Compound, Space group, System, Method, Result
Cs4La3ScSe8, R-3m, -, ML-r2SCAN+rVV10, ⟨ωph⟩ 106 1/cm
Bi2Se2S, R3m, -, ML-r2SCAN+rVV10 and r2SCAN, elastic stiffness constant C12 26 GPa
Hf2GeO6, P-31c, -, ML-r2SCAN meta-GGA, highest polar longitudinal optical phonon frequency 768 1/cm
BaCuScF7, C2/c, at 300 K, ML-r2SCAN meta-GGA, upper cut-off frequency enclosing 50% of the integrated spectral thermal conductivity κ(ω) 43 1/cm